Estimates, from a fitted model

For each compound: ML-estimated band-gap energy [electron-volts]; ML-estimated volume per atom [Å³]; ML-estimated bulk modulus B [gigapascals]
Ca$_{10}$Ti$_2$V$_3$Fe$_3$O$_{26}$ = 1.98 12.25 130
Gd$_{1.7}$Tb$_{0.3}$BeSe$_4$O$_{12}$ [P2$_1$/c, no. 14] = 5.09 14.44 53
Cd$_{0.97}$Ni$_{0.03}$S = 2.47 24.6 61
PrGd$_3$S$_6$ = 2.15 23.1 79
SrTiWO6 = 3.28 13.27 100
LiHoTe$_2$ = 1.83 28.4 34
NdGa$_3$S$_6$ = 2.67 21.5 58
CsTl$_{0.798}$Li$_{0.042}$Cl$_3$ = 2.61 31.9 15
AlVCdO$_5$ = 2.94 11.99 120
Si$_{0.95}$Ge$_{0.05}$O$_2$ = 8.18 12.86 44
Zn$_2$NF = 3.28 13.10 100
Ga$_{0.03}$Ge$_{0.97}$ = 0.66 22.9 70
In4HgP4Se [R3m] = 0.96 25.8 64
GaBr$_{0.09}$I$_{2.91}$ = 2.87 40.9 11
AgBaPO4 = 4.12 14.96 68
Zr$_{0.93}$Ti$_{0.07}$S$_3$ = 1.87 20.4 45